According to ML-r2SCAN, the lithium palladium arsenide LiPd2As (Fm-3m) has an E_form of -0.51 eV per atom.
At the ML-HSE06 level, the Si_Ga defect in ordered AgGa0.5Al0.5S2 (I-4) (remark: further charges may be stable) shows a donor level (+1/0) above E_v of 2.65 eV.
At the ML-r²SCAN with HSE06 band edges level, the Cu_i defect in KHF2 (I4/mcm) (under the most favorable growth conditions for the defect) (remark: further charges may be stable) shows a formation energy (E_F = E_g/2) of 2.43 eV.
At the ML-r2SCAN level, a-C77Hf21H2 (2.841 g/cc) (remark: a learned potential made the glass) shows a static relative permittivity of 15.9.
According to ML-r²SCAN+U, the neutral v_O defect in titanium vanadium molybdenum oxide TiV2MoO10 (P4) (under oxygen-rich conditions) has a formation energy of 1.99 eV.
According to ML-r2SCAN, the sodium silver calcium selenide NaAgCaSe2 (P2/m) has an estimated E_g of 1.52 eV.
At the ML-r2SCAN level, the (010) surface of Mg3HfO5 (P-1) shows an ionization energy of 5.67 eV.
According to ML-DD-RSH-CAM, the F_Se defect in zirconium selenide ZrSe2 (P-3m1) (remark: further charges may be stable) has a donor level (+1/0) above E_v of 1.01 eV.